Task: estimate the ML-r2SCAN result for Ba2ZrGeH8O10 [Immm].
Answer: mean electron effective mass 0.98 electron masses

Task: estimate the ML-r2SCAN+rVV10 result for rhombohedral Cs₂₂Tl₆Pb₃Br₂₄Cl₁₀ [R3̄].
Answer: mean electron effective mass 1.75 electron masses

Task: estimate the ML-r2SCAN result for tetragonal BaLa₂PdO₅ [P4/mbm].
Answer: mean electron effective mass 4.5 electron masses

Q: What does ML-r2SCAN+rVV10 give for monoclinic PrZrCl₇ [P2₁]?
A: The mean electron effective mass is 5.3 electron masses.

Task: estimate the ML-r2SCAN result for triclinic Rb(H₂SeO₃)(HSeO₃) [P1].
Answer: mean electron effective mass 2.41 electron masses

Task: estimate the ML-HSE06 with spin-orbit coupling where it matters, over all directions result for K4BeCuBr4Cl4 [C2] (carriers: electrons).
Answer: mean electron effective mass 8.5 electron masses

Q: What does ML-r2SCAN give for La2Si2O7 [C2/m]?
A: The mean electron effective mass is 0.65 electron masses.

Q: What does ML-r2SCAN give for monoclinic La₁₂Ag₆O₂₅ [C2]?
A: The mean electron effective mass is 2.8 electron masses.

Task: estimate the ML-r2SCAN+rVV10 result for SnB10Te3H4 [P21/c].
Answer: mean electron effective mass 0.83 electron masses

Q: What does ML-r2SCAN+rVV10 give for Fr4Cs2Rb3Bi3Br18 [P-1]?
A: The mean electron effective mass is 1.12 electron masses.

Q: What does ML-r2SCAN give for monoclinic Zn₂InNbO₆ [C2/c]?
A: The mean electron effective mass is 0.54 electron masses.

Q: What does ML-r2SCAN+rVV10 give for monoclinic Cd₃AsI₂Cl [Pm]?
A: The mean electron effective mass is 0.197 electron masses.